Machine-learning estimates for known or invented materials.

[ML-r2SCAN meta-GGA] cubic Nb3TiSr4O12 in Im-3m: G = 100 GPa
[ML-DFT (PBEsol)] Sr4InNi2Ge3 in P63mc: K_0 = 47.2 GPa
[ML-RPBE] orthorhombic PdNi2Ce2 in Immm, (141) slab: ΔE_CO* (RPBE) = -1.60 eV
[ML-r2SCAN+rVV10] amorphous Ti61Cu18Ge11Nb10 oxide (remark: a learned potential made the glass): dens. = 4.31 g/cm³